Estimated by a model fitted to DFT

formula & symmetry & system & functional & remark & result \\
\hline
silicon & - & complex of Au substituting for Si and an extra, interstitial Ni atom & ML-predicted HSE06 & - & reaction energy gain for Au_Si(-1) + Ni_i(0) → Au_Si–Ni_i(-1) 0.71 eV \\
α-Al2O3 & - & Li on Al's site next to Zr on Al's site & ML-estimated HSE06 & - & charge-conserving binding energy for Li_Al(-2) + Zr_Al(0) → Li_Al–Zr_Al(-2) 0.32 eV \\
m-HfO2 & - & V_O-Cu_i pair & ML-HSE06 & shallow levels aren't counted & ε(+3/+1) above the valence band maximum 3.16 eV \\
SiC & P63mc & Zr_Si + V_Si complex with charge +1, 4H & ML-estimated r2SCAN & - & migration enthalpy 5.41 eV \\
HfSiO4 & I41/amd & complex of a Sn_Hf substitution and substitutional tantalum on the silicon sublattice & ML-HSE06 & - & charge-neutral pair binding energy 0.87 eV \\
wurtzite GaN & - & Lu_Ga-Cr_i pair & ML-HSE06 & - & association energy for Lu_Ga(0) + Cr_i(+3) → Lu_Ga–Cr_i(+3) 0.22 eV \\
β-Ga2O3 & - & 1NN complex of one Ga atom in an interstitial position with the Mo_Ga substitutional defect & ML-estimated HSE06 & - & binding energy associated with Mo_Ga(+1) + Ga_i(+3) → Mo_Ga–Ga_i(+4) -0.78 eV \\
CaF2 & - & interstitial As atom in the -1 charge state, fluorite-type & ML-HSE06 & - & migration enthalpy 0.68 eV \\
diamond-cubic Ge & Fd-3m & complex of Zn on the Ge site and an extra, interstitial Li atom & ML-HSE06 & - & binding energy for E_F pinned at the conduction band's bottom 0.71 eV \\
zinc-blende GaAs & F-43m & Mg-on-Ga substitution paired with the Ga-on-As substitution at nearest-neighbour distance & ML-HSE06 & shallow levels aren't counted & transition level above valence band (0/-1) 0.54 eV \\
rutile GeO2 & P42/mnm & nearest-neighbor pair of a Na atom at an interstitial site and Zn substituting for Ge & ML-HSE06 & - & binding energy (positive if they attract) (Zn_Ge(0) + Na_i(+1) → Zn_Ge–Na_i(+1)) 0.45 eV \\
rutile TiO2 & P42/mnm & first-neighbour pair formed by Sr substituting for Ti and an interstitial Ti atom & ML-predicted HSE06 & - & binding energy of the +1 complex 0.58 eV \\
wurtzite ZnO & - & F_O-Cr_i pair & ML-estimated HSE06 & shallow levels aren't counted & ε(+3/+2) referenced to the valence band edge 0.92 eV \\
HfZrO4 & - & +2 state of Mn(i), ordered ferroelectric & ML-predicted r2SCAN & - & migration barrier 2.33 eV \\
wurtzite AlN & P63mc & C_N-Co_i complex & surrogate HSE06 & - & binding energy of the -1 complex 0.5 eV \\
monoclinic ZrO2 & P21/c & Li on Zr's site next to interstitial H & ML-HSE06 & - & binding energy (positive if they attract) (Fermi level at mid-gap) 1.46 eV \\
cubic GaSb & - & complex of La in place of one Ga atom and a vacancy on the Sb site & ML-HSE06 & shallow levels aren't counted & location of ε(+1/-1) above the valence band edge 0.36 eV \\
CdTe & F-43m & diffusing Ta interstitials in charge state +1, zinc-blende & ML-r2SCAN & - & migration barrier 1.05 eV \\
orthorhombic YF3 & - & +2 state of Fe_i & ML-estimated r2SCAN & - & migration barrier 1.51 eV \\
rutile SnO2 & - & 1NN complex of one Mg atom in place of a host Sn atom with Te at a site normally held by O & ML-estimated HSE06 & shallow levels aren't counted & thermodynamic charge transition level (+5/+4) from the valence band 0.48 eV \\
tetragonal SrTiO3 & - & Sc_Ti substitutional defect and the Lu-on-Sr substitution side by side & ML-predicted HSE06 & - & fixed-charge binding energy for Lu_Sr(+1) + Sc_Ti(-1) → Lu_Sr–Sc_Ti(0) -0.1 eV \\
LaAlO3 & - & diffusing Pt interstitials in the 0 charge state, rhombohedral & surrogate HSE06 & - & activation energy for migration 1.48 eV \\
BAs & F-43m & Hf hopping via vacancies, zinc-blende, on B's site, paired with a vacancy of B, charge 0 & ML-predicted HSE06 & - & diffusion barrier 4.15 eV \\
bixbyite In2O3 & Ia-3 & Al_In-H_i pair & estimated HSE06 & - & binding energy (positive if they attract) (Al_In(0) + H_i(+1) → Al_In–H_i(+1)) 0.23 eV \\
cuprite Cu2O & - & Ag_Cu-Cd_Cu complex & surrogate HSE06 & shallow levels aren't counted & ε(0/-1) referenced to the valence band edge 2 eV \\
LiTaO3 & R3c & Ge migration by the interstitial mechanism, rhombohedral, charge +2 & ML-predicted r2SCAN & - & rate-limiting migration barrier 1.61 eV \\
WS2 & P63/mmc & Ca migration by the interstitial mechanism, bulk 2H, charge +2 & estimated r2SCAN & - & diffusion barrier 1.4 eV \\
α-quartz SiO2 & - & Cd_Si-Sc_Si complex & ML-predicted HSE06 & - & binding energy (positive if they attract) (Fermi level at mid-gap) -1.33 eV \\
fcc gold & - & vacancy-mediated vanadium diffusion on the Au sublattice & surrogate DFT (r2SCAN) & - & migration barrier 0.71 eV \\
bulk 2H-MoS2 & - & Mg substituting for Mo and the Ba-on-Mo substitution on neighbouring sites & ML-predicted HSE06 & - & binding energy for E_F pinned at the conduction band's bottom -0.65 eV \\
SiGe, ordered as zinc blende (the real alloy is random) & - & Be_i-C_i complex & ML-HSE06 & - & binding energy (positive if they attract) (Be_i(0) + C_i(0) → Be_i–C_i(0)) 1.83 eV \\